Formula; Symmetry; Theory; Formation energy per atom including spin-orbit coupling [eV per atom]
MgNbRuAl; Pc, monoclinic; ML-DFT-r2SCAN; -0.34